# Neural-network predictions for known or invented materials (not simulated directly)

- La2Tl (Pmmn): ML-r²SCAN estimated band-gap energy 0.00 eV
- TiCu4SnS6 (C2/m), F on S's site, in the growth that favours it most: ML-r²SCAN+rVV10 with HSE06 band edges (remark: further charges may be stable) formation energy with the Fermi level at midgap 0.83 eV
- Ba3Sr3Pr2H16 (#225), (211)-oriented surface: ML-r²SCAN surface formation energy 0.58 J m-2
- Zr2Ni6B (Fm-3m), (111) surface: an ML model of the study of adsorption in HSE06 (starting from r²SCAN+rVV10's structures) adsorption energy E_ads of CO calculated with the HSE06 hybrid functional -1.72 eV
- YBe2 (#191), (10-11)-oriented surface: ML-r²SCAN+rVV10 work function Φ 3.20 eV
- Tl(0001) on a ZrSiO4(101) (zircon structure) substrate: ML-r²SCAN+rVV10 (remark: this method failed a lab check) interface separation energy 0.70 J m-2
- Cs2CdGeS4 (Pna21): ML-r²SCAN κ_L (avg., isotopically pure, 300 K, r2SCAN-BTE) 0.41 W/(m·K)
- La4Y2O9 (#164): ML-r²SCAN electronic dielectric constant 4.09
- Cs3VO4 (#62), (010)-oriented surface: ML-r²SCAN surface formation energy 0.25 J m-2
- SrLaZnSbO6 (#7), evaluated at temperature T = 300 K: ML-r²SCAN isotopically pure κ_ph 2.83 W/(m·K)
- Mg5Si3O11 (#2), O_{i}: ML-r²SCAN with HSE06 band edges (remark: further charges may be stable) transition level ε(0/-1) measured from the VBM 2.84 eV
- Tl2Sc2TeS6 (#12): ML-r²SCAN+rVV10 m_e* 0.71 m₀
- a-Te0.59As0.24Sb0.17: ML-r²SCAN+D3 (remark: a learned potential made the glass) estimated E_gap (excl. tail states) 0.95 eV
- InGaAs (In content 93.75%)/InP, pseudomorphic on GaSb(001): ML-HSE06 + SOC (remark: this method failed a lab check) valence-band edge of the first layer above that of the second layer 0.24 eV
- P3221 SiO2(10-10) on Fmmm Cs2P3(001): ML-r²SCAN+rVV10 (remark: this method failed a lab check) work of separation per unit area 0.69 J m-2
- MgTi2N3 (#70), (111)-oriented surface: ML-r²SCAN+rVV10 surface formation energy 2.22 J m-2
- NiRuF6 (#148): ML-r²SCAN+U and HSE06 low-frequency dielectric constant 5.25
- amorphous silicon aluminum oxynitride (Si0.69Al0.31O0.236N1.073): ML-r²SCAN (remark: a learned potential made the glass) static dielectric constant 8.8
- CuSiO3 (#25): ML-r²SCAN+U+rVV10 K_0 61 GPa
- Sc2S3 (#12), Mg_{Sc}, at the defect's most favorable μ limit: ML-r²SCAN with HSE06 band edges (remark: further charges may be stable) formation energy with the Fermi level at midgap 0.38 eV
- Rb2SbBr5 (#107), Vac_{Sb}: ML-HSE06 (remark: further charges may be stable) transition level ε(0/-1) measured from the VBM 1.27 eV
- Ti8Nb3SbO26 (P1), (1-10) surface, from the bulk band edges: ML-HSE06 ionization energy 8.54 eV
- Mn5Ge3Se2I12 (Pmmm): ML-HSE06 electronic dielectric constant 6.51
- C2HAuN4O2 (#19): ML-r²SCAN+rVV10 effective mass of a hole (m*_h) 4.8 m₀
- Ag2HgGeTe2As2S5 (#8): ML-DD-r²SCANH with spin-orbit coupling estimated band-gap energy 1.26 eV
- Na2Be2SiSe3S2 (#1): ML-r²SCAN K_0 40.0 GPa
- Sr2Ca2Bi2S (I4/mmm): ML-HSE06 electronic dielectric constant 9.0
- Sr(ClO3)2 (#15): ML-r²SCAN (remark: without LO-TO splitting) maximum zone-center phonon frequency (no LO-TO splitting) 1052 cm⁻¹
- AgMg2GaTe4 (I-4), F on Te's site: ML-r²SCAN with HSE06 band edges (remark: further charges may be stable) transition level ε(+1/0) measured from the VBM 1.04 eV
- Ti2Ga2N (#194), (10-10)-oriented surface: an ML model of the study of adsorption in HSE06 (starting from r²SCAN's structures) DFT-HSE06 adsorption energy of atomic hydrogen -0.50 eV
- CeCuBr6 (#12): ML-HSE06 with spin-orbit coupling where it matters, over all directions m_e* 6.8 m₀
- ZnCrSF5 (P1): ML-r²SCAN+U ΔE_f -2.35 eV/atom